Output of a DFT surrogate for materials that may not exist (not simulated directly):

platinum, dilute Co impurity / ML-DFT-r2SCAN / heat of solution from its element: -0.65 eV
palladium, dilute Ba impurity / ML-DFT-r2SCAN / heat of solution from its element: 0.56 eV
hexagonal titanium (space group #194), dilute Si impurity / ML-DFT-r2SCAN / heat of solution from its element: -1.37 eV